Surrogate-model predictions

estimated r2SCAN+rVV10 run on FeB-type ZrGe (001) with a cubic ScAl3 (110) overlayer finished: work of separation = 2.13 J/m²
estimated r2SCAN+rVV10 run on orthorhombic ScAlO3 (100) with a cubic YbHg (110) overlayer (remark: this method failed a lab check: work of separation) finished: work of separation = 1.65 J/m²